Machine-learning estimates, not calculations

Fd-3m PrPt2(110) on P-4m2 AlInP2(112) [zincblende (110)]; ML-r2SCAN+rVV10 (remark: this method failed a lab check: work of separation); work of separation 2.16 J/m²
cubic cesium hydride (100) on pyrite-type ruthenium ditelluride (100); ML-r2SCAN+rVV10; work of separation 0.35 J/m²